Estimates, from a fitted model

# ML-estimated Debye characteristic temperature [kelvin]; ML-estimated volume per atom [Å³]
Mg₃GeS₄ (P4̄m2, no. 115), 456, 18.72
Sn4Mn2O, 237, 19.51
Mn₂.₆₆Ir₄.₂₅Si₀.₇₅B₂, 347, 12.16
La₂Nb₄Rh₅, 241, 18.50
SrGeP2, 289, 23.9
Ir₀.₅₈Ni₀.₀₉Yb₀.₂₇Se₂, 211, 20.8
BPtSi, 343, 12.25
Na(CoSe)₂, 221, 18.60
P42/mnm K1.92Rb0.08Li4Be2O5, 550, 11.20
LaPt₀.₃Zn₁.₇, 209, 22.4
LaYbGa₃, 259, 22.9
TmScGe, 319, 22.2
I4/mmm EuCo2Sn2, 226, 20.2
Ce₀.₅La₀.₅Cu₀.₉₇Sb₂, 227, 24.5
YNbCe, 178, 27.3
TmMn₄In₈, 245, 20.1
TaTe₃, 168, 27.2
La₂SnS₅, 298, 22.3
I4/mmm TbPd2B2C, 357, 12.61
Zn₃Te₂O, 251, 21.7
Ba₂CdSb₂, 181, 36.9
MnRhBi₁.₂As₁.₈, 192, 20.0
Ba₂HoNbCe₀.₀₁₈S₀.₀₄O₆, 434, 15.07
Zn₃(BeSb₂)₂, 285, 22.1
La₂F₂Ge, 298, 22.1
LuCu4Pb, 246, 15.80
Mn₃SiSn, 374, 14.87
CeNi2Pt2, 262, 16.23
Os₂As, 330, 14.77
Er₂Fe₃Si₅, 444, 14.77
LaAgSn, 246, 26.3
Zn₂Ge, 321, 17.98